# A fitted model's guesses for possibly hypothetical materials (not calculations)

compound & space group & case & method & remark & formation energy with Fermi level in mid gap [eV] \\
\hline
Ga$_{27}$Sb$_{26}$N & P1 & N on the Ga site, at the allowed chemical potentials that minimize its formation energy & ML-r2SCAN with HSE06 band edges & further charges may be stable & 4.6 \\